These calculated values have been blurred a little, so none is exact

crystal & system & theory & remark & neutral-state association energy [eV] \\
\hline
monoclinic HfO2 & Sr_Hf-Y_Hf pair & approximate HSE06 & the host may rearrange around Sr_Hf–Y_Hf(0); the host may rearrange around Sr_Hf(0) & 1.11 \\